Compound, Theory, Remark, EWF [eV]
crystalline Ba3TiC4 on amorphous Al2O3 with 7 O/nm² between them, ML-r²SCAN, a learned potential made the glass; this method failed a lab check, 3.44